Machine-learning estimates, not calculations

At the surrogate HSE06 level, Mg on Al's site next to Mn on Al's site in wurtzite AlN shows a charge-conserving binding energy for Mg_Al(-1) + Mn_Al(+2) → Mg_Al–Mn_Al(+1) of 1.11 eV.

According to ML-estimated HSE06, a complex of an As_O substitution and Y replacing a Hf atom in zircon-type HfSiO4 has a neutral-state association energy of 2.77 eV.

At the ML-estimated HSE06 level, an indium atom occupying a boron site paired with oxygen at a nitrogen site in cubic BN shows a fixed-charge binding energy (q = +1) of 0.83 eV.

At the surrogate HSE06 level, the Fe_Si-Mn_Si pair in β-Si3N4 shows an energy released by the reaction Fe_Si(-2) + Mn_Si(-2) → Fe_Si–Mn_Si(-4) of -1.68 eV.